Estimated by a model fitted to DFT

Q: What does surrogate HSE give for the gallium-calcium pair (Ga_Si–Ca_Si) in 4H-SiC?
A: The binding energy (> 0 is attractive) for Ca_Si (q = -1) + Ga_Si (q = -1) ⇌ (Ca_Si-Ga_Si) (q = -2) is -0.25 eV.

Q: What does surrogate HSE give for the yttrium-silicon pair (Y_Al–Si_La) in rhombohedral AlLaO3 (remark: shallow levels aren't counted)?
A: The charge-state transition level (2+/1+) under the CBM is 4.9 eV.

Task: estimate the estimated HSE result for the nitrogen-oxygen pair (N_i–O_As) in cubic GaAs (remark: shallow levels aren't counted).
Answer: charge-state transition level (1+/0) referenced to the VBM 0.02 eV

Q: What does ML-predicted HSE give for vacancy-assisted diffusion of substitutional tungsten on gallium sites in wurtzite GaN (charge state -2)?
A: The migration barrier is 2.85 eV.

Q: What does surrogate HSE give for the barium-aluminum pair (Ba_Zr–Al_Zr) in zircon (ZrSiO4) (remark: shallow levels aren't counted)?
A: The charge-state transition level (1+/0) referenced to the VBM is 0.35 eV.

Task: estimate the surrogate HSE result for the hydrogen-hafnium pair (H_i–Hf_Cd) in sphalerite-type CdTe.
Answer: binding energy (> 0 is attractive) for Hf_Cd (q = +2) + H_i (q = +1) ⇌ (Hf_Cd-H_i) (q = +3) -0.49 eV

Task: estimate the ML-r²SCAN result for Te_i diffusion in bixbyite In2O3 (charge state 0).
Answer: migration barrier 1.27 eV

Q: What does ML-HSE give for the silicon-carbon pair (Si_O–C_O) in hexagonal La2O3?
A: The binding energy (> 0 is attractive) for C_O (q = +4) + Si_O (q = +4) ⇌ (C_O-Si_O) (q = +8) is -0.96 eV.

Q: What does surrogate HSE give for the vacancy-yttrium pair (V_Hf–Y_Hf) in m-HfO2?
A: The binding energy (> 0 is attractive) for Y_Hf (q = -1) + V_Hf (q = -2) ⇌ (Y_Hf-V_Hf) (q = -3) is 0.09 eV.

Task: estimate the surrogate HSE result for interstitial Cr next to interstitial Fe in monoclinic ZrO2 (P21/c).
Answer: binding energy (> 0 is attractive) for Cr_i (q = +2) + Fe_i (q = +2) ⇌ (Cr_i-Fe_i) (q = +4) -0.32 eV

Q: What does estimated HSE give for As on O's site next to Na on Zn's site in InGaZnO4 (P2/m) (an ordered alloy) (remark: shallow levels aren't counted)?
A: The charge-state transition level (2+/1+) referenced to the VBM is 1.74 eV.

Task: estimate the ML-predicted r²SCAN result for Cr migration by the interstitial mechanism in AlN (P63mc) (wurtzite, charge +1).
Answer: migration barrier 2.15 eV

Task: estimate the surrogate HSE result for the copper-vacancy pair (Cu_i–V_Ge) in rutile GeO2.
Answer: binding energy (> 0 is attractive) for E_F at midgap 5.39 eV

Q: What does estimated HSE give for a vanadium interstitial defect next to a vanadium interstitial defect in diamond cubic Si (Fd-3m, #227)?
A: The binding energy (> 0 is attractive) for neutral defects is 1.5 eV.

Task: estimate the ML-estimated HSE result for the phosphorus-lanthanum pair (P_O–La_Al) in α-Al2O3 (remark: shallow levels aren't counted).
Answer: charge-state transition level (5+/3+) referenced to the VBM 0.93 eV

Q: What does ML-estimated HSE give for the phosphorus-iron pair (P_O–Fe_Ga) in monoclinic Ga2O3 (remark: shallow levels aren't counted)?
A: The charge-state transition level (1+/0) referenced to the VBM is 2.49 eV.

Task: estimate the ML-estimated r²SCAN result for Ge migration by the interstitial mechanism in BN (F-43m) (zinc-blende, charge 0).
Answer: migration barrier 1.75 eV

Task: estimate the ML-estimated HSE result for the cobalt-nitrogen pair (Co_i–N_C) in C (Fd-3m, #227).
Answer: binding energy (> 0 is attractive) for N_C (q = 0) + Co_i (q = 0) ⇌ (N_C-Co_i) (q = 0) 2.88 eV

Task: estimate the ML-estimated HSE result for Zr_i diffusion in zinc blende ZnTe (charge state +2).
Answer: migration barrier 1.5 eV

Q: What does ML-predicted HSE give for La on Si's site next to Y on Si's site in Si2N2O (Cmc21) (remark: shallow levels aren't counted)?
A: The charge-state transition level (1+/0) referenced to the VBM is 0.89 eV.

Q: What does ML-predicted HSE give for the iron-iron pair (Fe_Sr–Fe_Sr) in tetragonal TiSrO3 (I4/mcm, #140)?
A: The binding energy (> 0 is attractive) for Fe_Sr (q = 0) + Fe_Sr (q = +1) ⇌ (Fe_Sr-Fe_Sr) (q = +1) is 0.09 eV.

Task: estimate the ML-HSE result for the antimony-boron pair (Sb_Si–B_Si) in hafnon (HfSiO4) (remark: shallow levels aren't counted).
Answer: charge-state transition level (0/2-) referenced to the VBM 5 eV

Q: What does ML-HSE give for the hydrogen-silicon pair (H_i–Si_Sn) in rutile SnO2 (P4_2/mnm, #136) (remark: shallow levels aren't counted)?
A: The charge-state transition level (2+/1+) referenced to the VBM is 0.01 eV.

Task: estimate the ML-estimated r²SCAN result for O migration by the interstitial mechanism in MoS2 (P63/mmc) (bulk 2H, charge -2).
Answer: migration barrier 1.61 eV

Task: estimate the ML-HSE result for interstitial Cu next to interstitial O in alpha-quartz SiO2 (P3221).
Answer: binding energy (> 0 is attractive) for E_F at the CBM -0.59 eV

Q: What does ML-predicted r²SCAN give for Fe migration by the interstitial mechanism in TiO2 (P42/mnm) (rutile, charge 0)?
A: The migration barrier is 0.69 eV.

Task: estimate the surrogate HSE result for the titanium-scandium pair (Ti_Be–Sc_Be) in wurtzite BeO.
Answer: binding energy (> 0 is attractive) for Sc_Be (q = -1) + Ti_Be (q = 0) ⇌ (Sc_Be-Ti_Be) (q = -1) 1.67 eV

Q: What does ML-estimated HSE give for the chlorine-carbon pair (Cl_i–C_i) in zinc blende InP?
A: The binding energy (> 0 is attractive) for neutral defects is 1.25 eV.

Task: estimate the estimated HSE result for B on Cu's site next to a vacancy of Cu in cuprite (Cu2O).
Answer: binding energy (> 0 is attractive) for E_F at the CBM 0.26 eV

Task: estimate the surrogate r²SCAN result for Sb migration by the interstitial mechanism in ZnS (F-43m) (zinc-blende, charge +1).
Answer: migration barrier 0.78 eV

Q: What does ML-predicted HSE give for Fe on Zr's site next to Sc on Hf's site in HfZrO4 (Pc) (an ordered alloy)?
A: The binding energy (> 0 is attractive) for Fe_Zr (q = +1) + Sc_Hf (q = -1) ⇌ (Fe_Zr-Sc_Hf) (q = 0) is 0.31 eV.